Estimated by a model fitted to DFT

formula  symmetry  case  functional  remark  result
wurtzite AlN  P63mc, No. 186  Re–Be complex (Re_Al–Be_Al)  estimated HSE  -  binding energy E_b (positive means attraction) for E_F = E_v + E_g/2 0.69 eV
monoclinic ZrO2  P21/c  F on O's site next to Ga on O's site  ML-predicted HSE  shallow levels aren't counted  transition level (6+/4+) above E_v 1.96 eV